W2Te3S (P63/mmc), (0001) surface / ML-r2SCAN+rVV10 / E_vac − E_VBM 4.89 eV